compound	functional	remark	W_sep [J m⁻²]
ScAl₃(110) (Pm-3m) deposited on PtS(101) (P4₂/mmc)	ML-r2SCAN+rVV10	this method failed a lab check	2.5